Au6 In1 O2 Zn1 (space group P4/mmm)
functional: ML-r2SCAN
enthalpy of formation: -0.33 eV atom⁻¹

Hf17 Na3 Rh3 Si6 Zr1 (space group P$\bar{1}$)
functional: ML-r2SCAN
enthalpy of formation: -0.49 eV atom⁻¹

Hf2MgPt4In (space group P4/mmm)
functional: ML-r2SCAN
enthalpy of formation: -1.00 eV atom⁻¹

BaAg2Se2 (space group P-3m1)
functional: ML-HSE06+D3
enthalpy of formation: -1.04 eV atom⁻¹